Machine-learning estimates, not calculations

Pm-3m NdZn(110) on I4/mcm V5Si3(101) was studied in estimated r2SCAN+rVV10, where its ideal work of separation equals 2.98 J/m².
Ir(100) (Fm3̄m)/RbHoS₂(101̄4) (R3̄m) was studied in estimated r2SCAN+rVV10 (remark: this method failed a lab check: work of separation), where its ideal work of separation equals 1.73 J/m².
Within estimated r2SCAN+rVV10, VH₂(110) (Fm3̄m)/RbDyS₂(101̄4) (R3̄m) (remark: this method failed a lab check: work of separation) is found to have an ideal work of separation of 1.3 J/m².
Im-3m Li(110) on Cmce CoGe2(110) was studied in estimated r2SCAN+rVV10, where its ideal work of separation equals 2.15 J/m².
Within estimated r2SCAN+rVV10, Pd(001) on a SnO2-terminated BaSnO₃(001) substrate (remark: this method failed a lab check: a work of adhesion's change between two substrates) is found to have an ideal work of separation of 1.88 J/m².
Within estimated r2SCAN+rVV10, NiSi₂(111) (Fm3̄m)/NaCl(100) (Fm3̄m) (remark: this method failed a lab check: work of separation) is found to have an ideal work of separation of 0.28 J/m².
Within estimated r2SCAN+rVV10, CdSe(0001)A (P6₃mc)/PbS(111) (Fm3̄m) is found to have an ideal work of separation of 0.48 J/m².
Within estimated r2SCAN+rVV10, V₂C(110) (Pbcn)/SiO₂(100) (I4̄2d) (remark: this method failed a lab check: work of separation) is found to have an ideal work of separation of 3.28 J/m².